Estimates, from a fitted model

Columns: ML-estimated band gap [electron-volts]; ML-estimated thermal conductivity [W m⁻¹ K⁻¹]; ML-estimated bulk modulus [GPa]; ML-estimated dielectric constant; ML-estimated θ_D [K]
CsEuAsSe4 = 1.3, 0.70, 20.5, 12, 141
RbCaBr3 = 6.5, 0.85, 17.7, 7.4, 161
Ba2SrMoO6 = 2.8, 1.55, 106, 26, 323
EuNa2S4Sn (I-42m, #121) = 2.3, 1.40, 32.4, 11, 235
In3AgAs2S2 = 0.76, 1.73, 54, 12, 212
CdCl12Rb4Sb2 = 3.0, 0.413, 17.3, 12, 169
BF2.9Cl0.1 = 10.2, 2.80, 7.3, 3.0, 238
GaSe8W4 = 0.65, 3.18, 89, 12, 247
GePt2S6 = 1.4, 18.8, 48.2, 13, 257
BBrO = 6.3, 4.61, 11.6, 3.5, 199
Tl0.135Cu0.315Ag0.5InTe2 = 0.8, 0.94, 34.1, 14, 166
InSb2S4I = 1.8, 0.78, 26.0, 47, 188
Cs1.6Rb0.4Sn2Br3Cl3 = 2.3, 0.420, 16.5, 24, 143
BaMg3GeN4 = 3.0, 3.12, 109, 15, 491
CsH3(SO3)2 = 6.6, 1.16, 13.9, 5.3, 215
Ba0.6Sr1.4Cl2O = 5.4, 1.23, 42.7, 10, 243